These calculated values have been blurred a little, so none is exact.

The electron barrier height for orthorhombic TiGe2 (010)/trigonal HfS2 (0001) (remark: this method failed a lab check: a barrier's change between two metals on one substrate), according to approximate r2SCAN+rVV10 with HSE06 band edges, is -0.01 eV.
The approximate hybrid DFT (HSE06) E_bind (isolated defects minus complex) for neutral pair from neutral constituents for a Hf-on-Zr substitution adjacent to a Mg-on-Zr substitution in monoclinic ZrO2 is about -0.03 eV.
Based on approximate hybrid DFT (HSE06), the migration energy barrier Em parallel to the (0 0 1) plane for Li(i) diffusion in MoS2 (P63/mmc, No. 194, bulk 2H, 1+ charge state) is estimated at 0.9 eV.
When substitutional As on Si site 2 of plane 2, with 4 Si nearest neighbors, in sample 1 of an amorphous Mo0.33Si0.67 contact to Si is treated with approximate HSE06 + SOC, the electron barrier height shift is about -0.25 eV.
The approximate hybrid DFT (HSE06) result for the Em (3D) of vacancy-mediated F diffusion on the O sublattice in Y2O3 (Ia-3, No. 206, bixbyite, 3+ charge state) (remark: The guest and the vacancy have formal charges of one sign, so they may repel, and be kept together only by the definition) is about 1.6 eV.
The value we adopt for the approximate HSE06 + SOC electron barrier height shift of C_Ge in the film at the a-Ti0.50(Si,Ge)0.50/Si0.5Ge0.5 interface (wide sample 6, site 24, coordinated by 7 Ti) is about -0.1 eV.
As for Ca-terminated orthorhombic perovskite-structured CaSnO3 (010) covered by Hf (0001) (remark: this method failed its lab check), the work of separation (WoS) with approximate r2SCAN+rVV10 comes out at 1.9 J/m^2.
For reference, the approximate hybrid DFT (HSE06) E_CBM - E(0/2-) for a Ga-on-Zr substitution adjacent to an Y-on-Zr substitution in baddeleyite (ZrO2) (remark: the host may rearrange around Ga_Zr–Y_Zr(0)) is about 3.72 eV.
Q: What is the approximate r2SCAN with HSE06 band edges hole barrier height for the Gd3Si5/ZnSe (001) interface (remark: this method failed a lab check: a barrier's change between two contacts on one III–V crystal; this method failed a lab check: a barrier's change between two nitrides or other such compounds on Si or Ge; 4f levels left out)? A: 2.1 eV.
System: C on O's site next to Ge on Ga's site in β-Ga2O3 (C2/m); functional: approximate hybrid DFT (HSE06); E_bind (isolated defects minus complex) for neutral pair from neutral constituents: 1.19 eV.
For a system consisting of HfS3 on InSe (remark: this method failed a lab check: barrier for holes), the approximate r2SCAN+rVV10 with HSE06 band edges valence-band edge of InSe above that of HfS3 is -0.10 eV.
At the approximate DFT (r2SCAN) level, the activation energy of diffusion for vacancy-mediated Cr diffusion on the Al sublattice in Al (remark: The lowest form has the vacancy as far from the guest as the definition allows, so they may repel, and be kept together only by the definition) is 2.00 eV.
According to approximate r2SCAN+rVV10 with HSE06 band edges, the valence-band edge of PbSe above that of As2Se3 for a cubic PbSe (110)/monoclinic As2Se3 (010) stack equals about 1.24 eV.
Estimated electron barrier height shift for Ga substituting for Ge in plane 5 (site 3, 1 Ge and 3 Si neighbors) at the a-Ti0.50(Si,Ge)0.50/Si0.5Ge0.5 interface, sample 13 (approximate HSE06 + SOC): about 0.71 eV.
Next is Y on Al's site next to Zr on Al's site in wurtzite AlN (P63mc), where approximate DFT (r2SCAN) puts the E(d = 4.37 Å) − E(nearest pair) for q = +1 (lowest found) at 0.02 eV.
